Estimates for ideal, clean interfaces

Calculations on La(111) on C-ended WC(0001) (tungsten carbide structure) with estimated r2SCAN+rVV10 (remark: this method has passed no lab check, and failed one on pairs that react) yield a work of separation W_sep of 5.26 J m-2.
Calculations on the NiB(010)/LaAsTe(001) interface with estimated r2SCAN+rVV10 (remark: this method failed a lab check: work of separation) yield a work of separation W_sep of 1.33 J m-2.
With estimated r2SCAN+rVV10, we obtain for the Co2FeAl(111)/TaSe3(001) interface a work of separation W_sep of 2.38 J m-2.
Calculations on the PtSe2(0001)/CuAl2(211) interface with estimated r2SCAN+rVV10 yield a work of separation W_sep of 0.88 J m-2.
With estimated r2SCAN+rVV10, we obtain for the CuAu(101)/tetragonal MoO2(100) interface a work of separation W_sep of 0.87 J m-2.
Calculations on the CrB(111)/TiSi2(001) (Cmcm) interface with estimated r2SCAN+rVV10 yield a work of separation W_sep of 3.45 J m-2.
With estimated r2SCAN+rVV10, we obtain for the NiFe2O4(100) [spinel (110)]/CoCr2O4(110) interface a work of separation W_sep of 3.87 J m-2.
With estimated r2SCAN+rVV10, we obtain for the NbSi2(0001)/orthorhombic SrZrO3(010) interface (remark: this method failed a lab check: work of separation) a work of separation W_sep of 1.73 J m-2.